Estimated by a model fitted to DFT

ML-predicted r2SCAN+rVV10 predicts that C2/c SrAl4O7(110) with a Pnma PtSi(101) overlayer (remark: this method failed a lab check: work of separation) has a work of separation of 1.52 J/m². ML-predicted r2SCAN+rVV10 predicts that I4/mmm TaNi2(112) with a P6/mmm BaAg5(10-10) overlayer has a work of separation of 2.64 J/m². ML-predicted r2SCAN+rVV10 gives P4_2/nmc HgI2(001) with a P4/mbm V3B2(110) overlayer (remark: this method failed a lab check: work of separation) a work of separation of 2.35 J/m². ML-predicted r2SCAN+rVV10 predicts that C2/m Hf2Te(001) on R-3m MoB2(01-12) has a work of separation of 2.09 J/m². ML-predicted r2SCAN+rVV10 predicts that Pm-3m YMg(100) with a Pm-3m PdCu3(110) overlayer has a work of separation of 3.54 J/m². ML-predicted r2SCAN+rVV10 gives R-3m CuFeO2(01-12) with a Pm-3m RbAu(110) overlayer a work of separation of 0.81 J/m². ML-predicted r2SCAN+rVV10 predicts that R-3m RbTbS2(10-14) with a R-3m KSmS2(10-14) overlayer has a work of separation of 0.96 J/m². ML-predicted r2SCAN+rVV10 predicts that Pm-3m SrHg(110) with a P4/mmm NbRu(101) overlayer has a work of separation of 2.2 J/m². ML-predicted r2SCAN+rVV10 gives P-3m1 ZrS2(0001) with a Fm-3m PbS(111) overlayer a work of separation of 0.28 J/m². ML-predicted r2SCAN+rVV10 predicts that Fm-3m BaO(100) with a P4_2/n Zr3Ge(100) overlayer (remark: this method failed a lab check: work of separation) has a work of separation of 1.75 J/m². ML-predicted r2SCAN+rVV10 gives P6_3/mmc AlTi4N3(0001) with an I4/mmm Y2BiO2(101) overlayer a work of separation of 2.32 J/m². ML-predicted r2SCAN+rVV10 predicts that Pm-3n V3Ge(100) with a Pm-3m PrCd(111) overlayer has a work of separation of 2.72 J/m². ML-predicted r2SCAN+rVV10 gives P63/mmc Re(0001) on C2/m BiSe2(100) (remark: this method failed a lab check: work of separation) a work of separation of 2.7 J/m². ML-predicted r2SCAN+rVV10 gives P4/mmm TiAlN2(001) [rock salt (100)] with a Fm-3m Ac(100) overlayer a work of separation of 1.62 J/m². ML-predicted r2SCAN+rVV10 gives Pbca PdSe2(001) with a F-43m BeTe(110) overlayer a work of separation of 0.27 J/m². ML-predicted r2SCAN+rVV10 predicts that P4/nmm Ba2OTe(001) on Fm-3m KH(100) has a work of separation of 0.24 J/m². ML-predicted r2SCAN+rVV10 predicts that P-6m2 TaN(10-11) with a Cmcm YSi(010) overlayer has a work of separation of 3.19 J/m². ML-predicted r2SCAN+rVV10 gives R-3m MgB9N(01-15) with a Fm-3m Ir(100) overlayer (remark: this method failed a lab check: work of separation) a work of separation of 4.44 J/m². ML-predicted r2SCAN+rVV10 gives R-3 CrI3(0001) with a P6_3/mmc InSe(0001) overlayer a work of separation of 0.26 J/m². ML-predicted r2SCAN+rVV10 predicts that Cmcm AgCuS(001) with a P6_3/mmc CuS(0001) overlayer (remark: this method failed a lab check: work of separation) has a work of separation of 0.98 J/m². ML-predicted r2SCAN+rVV10 gives F-43m BAs(110) with a Fd-3m MgCu2(100) overlayer (remark: this method failed a lab check: work of separation) a work of separation of 2.19 J/m². ML-predicted r2SCAN+rVV10 gives Fm-3m DyH2(111) with an I4/mmm TaNi2(112) overlayer a work of separation of 2.73 J/m². ML-predicted r2SCAN+rVV10 predicts that P42/mnm RuO2(100) on Fm-3m NdTe(100) has a work of separation of 2.5 J/m². ML-predicted r2SCAN+rVV10 predicts that I4/m Ti5Te4(100) on Fm-3m Rb2PbCl6(110) (remark: this method failed a lab check: work of separation) has a work of separation of 1.36 J/m².